Predictions of a model fitted to DFT

Formula & Symmetry & Theory & ε(0) \\
\hline
Ti2ThS6 & C2/c & ML-DFT-r2SCAN & 38.0 \\
AsN9 & P21/c & ML-r²SCAN+rVV10 & 5.41 \\
GeMoO5 & Pnma & ML-DFT-HSE06 & 10.9 \\
ClO3 & P-1 & ML-r²SCAN and r²SCAN+rVV10 & 5.30 \\